Within ML-r2SCAN, amorphous Co0.5Nb0.3Fe0.2 (remark: a learned potential made the glass) is found to have a formation energy of 0.08 eV/atom.

amorphous Fe52Sc48 was studied in ML-r2SCAN (remark: a learned potential made the glass), where its formation energy equals 0.05 eV/atom.

Within ML-r²SCAN+rVV10, amorphous Si82La14K4 oxynitride with 44% N (remark: a learned potential made the glass) is found to have a formation energy of -2.19 eV/atom.

amorphous B24Ni67W9 was studied in ML-r2SCAN (remark: a learned potential made the glass), where its formation energy equals -0.07 eV/atom.

Within ML-r2SCAN, amorphous W68Zr32 (remark: a learned potential made the glass) is found to have a formation energy of 0.32 eV/atom.

amorphous In0.55Zn0.28Sn0.17O1.445 was studied in ML-r²SCAN+rVV10 (remark: a learned potential made the glass), where its formation energy equals -1.72 eV/atom.

Within ML-r²SCAN+rVV10, amorphous As8Sb40Se52 (remark: a learned potential made the glass) is found to have a formation energy of -0.13 eV/atom.

amorphous B32Ta68 (mass density 2.501 g cm⁻³) was studied in ML-r²SCAN+rVV10 (remark: a learned potential made the glass), where its formation energy equals -0.04 eV/atom.

Within ML-r²SCAN+rVV10, amorphous Ag70Lu30 oxide (remark: a learned potential made the glass) is found to have a formation energy of -1.71 eV/atom.

Within ML-r²SCAN+rVV10, amorphous Si0.96La0.04OxNy (N/(N+O) = 0.2) (remark: a learned potential made the glass) is found to have a formation energy of -2.54 eV/atom.

Within ML-r²SCAN+rVV10, amorphous Se14Pb5Te81 (remark: a learned potential made the glass) is found to have a formation energy of 0.08 eV/atom.

amorphous Zr85La15 oxynitride with 42% N was studied in ML-r²SCAN+rVV10 (remark: a learned potential made the glass), where its formation energy equals -2.80 eV/atom.

amorphous Zn77Al23 oxynitride with 50% N was studied in ML-r²SCAN+rVV10 (remark: a learned potential made the glass), where its formation energy equals -1.22 eV/atom.

Within ML-r²SCAN+rVV10, amorphous Si0.44La0.33Ta0.16Mg0.07O1.845 (remark: a learned potential made the glass) is found to have a formation energy of -3.28 eV/atom.

Within ML-r²SCAN+rVV10, amorphous C66O3Zr31 (mass density 2.315 g cm⁻³) (remark: a learned potential made the glass) is found to have a formation energy of -0.26 eV/atom.

Within ML-r²SCAN+rVV10, amorphous Zr0.83Y0.14La0.03O1.915 (remark: a learned potential made the glass) is found to have a formation energy of -3.71 eV/atom.